Surrogate-model predictions

ML-r2SCAN+rVV10 run on film of Lu(10-11) [P63/mmc] on ScB2(10-11) [P6/mmm] finished: interface separation energy = 2.83 J m⁻²
ML-r2SCAN+rVV10 run on Pm-3m RuAl(100) on R-3m NiCl2(0001) (remark: this method failed a lab check: work of separation) finished: interface separation energy = 0.91 J m⁻²
ML-r2SCAN+rVV10 run on film of Y2C3(100) [I-43d] on Pb2ZrTiO6(110) [I4mm] [perovskite (100)] (remark: this method failed a lab check: work of separation) finished: interface separation energy = 2.12 J m⁻²
ML-r2SCAN+rVV10 run on film of Sn(101) [I41/amd] on ScGe(111) [Cmcm] finished: interface separation energy = 1.33 J m⁻²
ML-r2SCAN+rVV10 run on film of Mo2N(101) [I41/amd] on MoN(11-20) [P63mc] finished: interface separation energy = 4.69 J m⁻²
ML-r2SCAN+rVV10 run on film of Nb3Au(110) [Pm-3n] on Cu2ZnGeS4(110) [I-42m] (remark: this method failed a lab check: work of separation) finished: interface separation energy = 2.76 J m⁻²
ML-r2SCAN+rVV10 run on Fm-3m NiSi2(111) on Fm-3m HfC(100) finished: interface separation energy = 2.44 J m⁻²
ML-r2SCAN+rVV10 run on film of HoMg(100) [Pm-3m] on RbLaO2(0001) [R-3m] (remark: this method failed a lab check: work of separation) finished: interface separation energy = 0.18 J m⁻²
ML-r2SCAN+rVV10 run on film of Pd3Sn(100) [Pm-3m] on MnIr(101) [P4/mmm] finished: interface separation energy = 3.96 J m⁻²
ML-r2SCAN+rVV10 run on I41md NbAs(101) on P21/c Co2Al9(001) finished: interface separation energy = 2.95 J m⁻²
ML-r2SCAN+rVV10 run on Ce(111) on MgCO3(10−14) (calcite structure) (remark: this method failed a lab check: a work of adhesion's change between two substrates) finished: work of interfacial separation per unit area = 0.82 J m⁻²
ML-r2SCAN+rVV10 run on film of TaB(001) [Cmcm] on Na(100) [Im-3m] finished: interface separation energy = 1.26 J m⁻²
ML-r2SCAN+rVV10 run on film of HoTl(100) [Pm-3m] on TbZn(100) [Pm-3m] finished: interface separation energy = 2.8 J m⁻²
ML-r2SCAN+rVV10 run on film of CuBr(111)A [F-43m] on Li3Sb(111) [Fm-3m] finished: interface separation energy = 0.74 J m⁻²
ML-r2SCAN+rVV10 run on Pbam Ru5Si3(100) on P63/mmc Tc(10-11) finished: interface separation energy = 5.21 J m⁻²
ML-r2SCAN+rVV10 run on film of Ti(0001) [P63/mmc] on LaRhO3(001) [Pnma] (remark: this method failed a lab check: work of separation) finished: interface separation energy = 6.2 J m⁻²
ML-r2SCAN+rVV10 run on Pm-3m RuAl(110) on P4/mbm Nb3Si2(110) finished: interface separation energy = 4.59 J m⁻²